# Machine-learning estimates for known or invented materials (not first-principles results)

| Formula | Theory | Remark | Schottky barrier to the conduction band [eV] |
|---|---|---|---|
| monolayer Bi$_2$Te$_3$/Pt(100) interface | ML-r2SCAN+rVV10 with HSE06 band edges | this method failed a lab check | -0.44 |
| monolayer PbI$_2$/NbN(100) interface | ML-r2SCAN+rVV10 with HSE06 band edges | this method failed a lab check | 0.09 |
| monolayer InSe/TaN(100) interface | ML-r2SCAN+rVV10 with HSE06 band edges | this method failed a lab check | 0.59 |
| monolayer BiOBr/Pb(111) interface | ML-r2SCAN+rVV10 with HSE06 band edges | this method failed a lab check | -0.43 |